LaPt4Pd [Cmmm]
functional: ML-DFT (r2SCAN)
reflectance (633 nm): 62.5 %

Ca2Ni4PtSi3 [P-4m2]
functional: ML-DFT (r2SCAN)
reflectance (633 nm): 60.7 %

TiSe3Al2 [P-3m1]
functional: ML-DFT (r2SCAN)
reflectance (633 nm): 23.3 %

Sr2Pt7BiP3 [I-4m2]
functional: ML-DFT (r2SCAN)
reflectance (633 nm): 52.0 %